1. film of NiSb2 on Si(111): ML-r2SCAN with HSE06 band edges (remark: this method failed a lab check) electron barrier 0.63 eV
2. film of HfMo2 on 3C-SiC(100): ML-r2SCAN with HSE06 band edges (remark: this method failed a lab check) electron barrier 0.42 eV
3. film of AuGa2 on diamond(100): ML-r2SCAN with HSE06 band edges (remark: this method failed a lab check) electron barrier 4.64 eV
4. film of YZn3 on Ge(110): ML-r2SCAN with HSE06 band edges (remark: this method failed a lab check) electron barrier 0.44 eV
5. film of V3B2 on β-Ga2O3(001): ML-r2SCAN with HSE06 band edges (remark: this method failed a lab check) electron barrier 0.07 eV
6. film of V3Pd on 4H-SiC(0001): ML-r2SCAN with HSE06 band edges (remark: this method failed a lab check) electron barrier 0.97 eV
7. W2B on H-terminated diamond(111): ML-r2SCAN with HSE06 band edges (remark: this method failed a lab check) electron barrier 4.72 eV
8. film of Na on 6H-SiC(0001): ML-r2SCAN with HSE06 band edges (remark: this method failed a lab check) electron barrier 0.97 eV